Learned estimates of DFT results for known or invented materials (not simulated directly)

ML-r2SCAN+rVV10 run on CuAlTe2 (copper aluminum telluride) in Pmn21, no. 31 finished: widest phonon gap = 86 cm-1
ML-r2SCAN+U run on NiH2P2O7 in P2/c, no. 13 finished: widest phonon gap = 1527 cm-1
ML-DFT-r2SCAN run on CuV4O11 (copper vanadium oxide) in P4212, no. 90 finished: widest phonon gap = 61 cm-1
ML-DFT-r2SCAN run on CuZnSe2 (copper zinc selenide) in P63/mmc, no. 194 finished: widest phonon gap = 15 cm-1
ML-DFT-r2SCAN run on YAl2Sn2 in Cc finished: widest phonon gap = 20 cm-1
ML-r2SCAN+rVV10 run on IrC6H16 in P-1, no. 2 finished: widest phonon gap = 1313 cm-1
ML-r2SCAN+rVV10 run on LaPoI in R-3m, no. 166 finished: widest phonon gap = 5 cm-1
ML-r2SCAN+rVV10 run on Ba2SiF6 in Fmmm, no. 69 finished: widest phonon gap = 103 cm-1
ML-r2SCAN+rVV10 run on InBr3 (indium bromide) in C2/m, no. 12 finished: widest phonon gap = 9 cm-1
ML-DFT-r2SCAN run on DyCuS2 (dysprosium copper sulfide) in P63/mcm, no. 193 finished: widest phonon gap = 45 cm-1
ML-DFT-r2SCAN run on Ag3FrS2 (silver francium sulfide) in P1, no. 1 finished: widest phonon gap = 56 cm-1
ML-r2SCAN+rVV10 run on Bi2V3Mg2Ca4Ba4 in Pmn21, no. 31 finished: widest phonon gap = 41 cm-1
ML-DFT-r2SCAN run on MgCd2Te3 (magnesium cadmium telluride) in Imm2, no. 44 finished: widest phonon gap = 74 cm-1
ML-r2SCAN+rVV10 run on In2MnSi4 (indium manganese silicide) in P-3m1, no. 164 finished: widest phonon gap = 27 cm-1
ML-DFT-r2SCAN run on MgWO3 (magnesium tungsten oxide) in Fm-3m, no. 225 finished: widest phonon gap = 22 cm-1
ML-r2SCAN+U run on CaNiSnO4 (calcium nickel tin oxide) in Imma, no. 74 finished: widest phonon gap = 1 cm-1
ML-r2SCAN+U run on LuMoO4 (lutetium molybdenum oxide) in C2/c, no. 15 finished: widest phonon gap = 23 cm-1
ML-r2SCAN+rVV10 run on BaClF in P4/nmm, no. 129 finished: widest phonon gap = 18 cm-1
ML-r2SCAN+rVV10 run on AlGeY3 in P-31m, no. 162 finished: widest phonon gap = 14 cm-1
ML-r2SCAN+rVV10 run on Sr2OS2 in Cc, no. 9 finished: widest phonon gap = 155 cm-1
ML-DFT-r2SCAN run on ZnBe7Tb7K7F44 in P21/m, no. 11 finished: widest phonon gap = 99 cm-1
ML-DFT-r2SCAN run on LaNbO4 (lanthanum niobium oxide) in C2/c, no. 15 finished: widest phonon gap = 93 cm-1
ML-r2SCAN+rVV10 run on Bi6CuBTe5Se6 in Cm, no. 8 finished: widest phonon gap = 294 cm-1
ML-r2SCAN+rVV10 run on GaAsSe in P3m1 finished: widest phonon gap = 19 cm-1
ML-DFT-r2SCAN run on InGaCuAu2 intermetallic in P3m1, no. 156 finished: widest phonon gap = 9 cm-1
ML-DFT-r2SCAN run on LuFeSi2 (lutetium iron silicide) in Cmcm, no. 63 finished: widest phonon gap = 35 cm-1
ML-DFT-r2SCAN run on YRh2Si2 in I4/mmm finished: widest phonon gap = 101 cm-1
ML-DFT-r2SCAN run on Ta3Sr intermetallic in Pm-3n, no. 223 finished: widest phonon gap = 17 cm-1
ML-r2SCAN+rVV10 run on Bi2Sr3Te2S4 in R-3m, no. 166 finished: widest phonon gap = 2 cm-1
ML-r2SCAN+U run on Mg2Co3O8 (magnesium cobalt oxide) in C2/m, no. 12 finished: widest phonon gap = 0 cm-1
ML-DFT-r2SCAN run on Sr2AgTePO10 in Cc finished: widest phonon gap = 194 cm-1
ML-r2SCAN+rVV10 run on BaDyAuSe3 in Pnma finished: widest phonon gap = 2 cm-1